Approximate values from a learned model for real and hypothetical materials (not calculations):

trigonal RbFr2ScV2O8 (space group P-3m1, #164)
functional: ML-r2SCAN meta-GGA
bulk modulus B0: 55 GPa